{"compound": "monoclinic CsAu5S8", "space_group": "C2/m, no. 12", "method": "ML-HSE06", "ε_inf": 8.0}
{"compound": "triclinic Cs2NaVBr6", "space_group": "P1, no. 1", "method": "ML-r2SCAN+U+rVV10", "heat of formation [eV per atom]": -1.64}
{"compound": "amorphous B oxide", "method": "ML-r2SCAN with HSE06's shift", "remark": "a learned potential made the glass; this method failed a lab check", "estimated Tauc gap [eV]": 8.06}
{"compound": "a-Si26.7Sr15.7O34.6N23", "method": "an ML model of a learned potential", "mass density (ρ) [g/cm^3]": 3.47}
{"compound": "CdSSe (Se content 43.75%)–ZnMgTe (Zn content 56.25%) heterointerface, (001) orientation, at the in-plane lattice constant of CdS0.625Te0.375", "method": "ML-HSE06 + SOC", "remark": "this method failed a lab check", "conduction-band offset (Zn0.5625Mg0.4375Te minus CdS0.5625Se0.4375) [eV]": 1.44}
{"compound": "Y4AgGa3", "space_group": "P21/m", "method": "ML-r2SCAN", "free-carrier plasma frequency [eV]": 2.26}
{"compound": "orthorhombic NdLuSc2O6", "space_group": "Ibca, no. 73", "system": "at 300 K", "method": "ML-r2SCAN", "monoisotopic lattice thermal conductivity [W/mK]": 3.4}
{"compound": "SrAg3GaSe4", "space_group": "C2/c", "method": "ML-HSE06", "estimated band gap E_g [eV]": 1.21}
{"compound": "orthorhombic Mg8CuN6", "space_group": "C222, no. 21", "system": "(031) facet", "method": "ML-r2SCAN", "ionization potential (IP) [eV]": 3.70}
{"compound": "monoclinic La7O5F11", "space_group": "C2, no. 5", "system": "(310) facet", "method": "ML-r2SCAN", "specific surface energy [J m-2]": 0.67}
{"compound": "Si(001) contacted by ScPd2Ga, with interfacial As", "method": "ML-r2SCAN", "interfacial energy σ [J m-2]": 0.50}
{"compound": "Ta3Sc", "space_group": "P4/mmm", "system": "(111) surface", "method": "ML-r2SCAN", "work function [eV]": 3.82}
{"compound": "monoclinic NiRhSnTe", "space_group": "P21/m, no. 11", "method": "ML-r2SCAN", "heat of formation [eV per atom]": -0.33}
{"compound": "rhombohedral SrNi2Si", "space_group": "R-3m, no. 166", "method": "ML-PBEsol", "ρ(300 K) [uOhm cm]": 10.3}
{"compound": "monoclinic LiCuNi12Rh4", "space_group": "C2/m, no. 12", "method": "ML-r2SCAN", "free-carrier plasma frequency [eV]": 4.36}
{"compound": "C23H30O9", "space_group": "P1", "method": "ML-r2SCAN+rVV10", "m_e* [m₀]": 12.5}
{"compound": "a-Si18.5B12.2Ca11.4O40.6N17.4", "method": "ML-r2SCAN with HSE06's shift", "remark": "a learned potential made the glass; this method failed a lab check", "estimated Tauc gap [eV]": 5.40}
{"compound": "monoclinic Ca2Y2Mn2FeIrO12", "space_group": "P2/m, no. 10", "method": "ML-r2SCAN+U", "incompressibility [GPa]": 179}
{"compound": "tetragonal Rb3HgH5", "space_group": "I4/mcm, no. 140", "method": "ML-r2SCAN", "static ε_r": 8.5}
{"compound": "monolayer α-In2Se3 (octahedral In down) on TaSe2", "method": "ML-r2SCAN+rVV10", "unrelaxed W_sep [J m-2]": 0.24}
{"compound": "Ga3Ge10Rh2", "space_group": "Imm2", "method": "ML-r2SCAN+rVV10", "free-carrier plasma frequency [eV]": 2.85}
{"compound": "tetragonal Sr2CaCl6", "space_group": "P42/mnm, no. 136", "method": "ML-HSE06", "estimated band gap E_g [eV]": 6.77}
{"compound": "B", "space_group": "Im-3m", "system": "dilute Cr solute", "method": "ML-r2SCAN", "solution enthalpy referenced to the pure solute element [eV]": -0.32}
{"compound": "KPd4F12", "space_group": "Im-3", "system": "Pd and F on each other's sites, charge: 0", "method": "ML-r2SCAN", "site-exchange energy for two neighboring atoms [eV]": 2.88}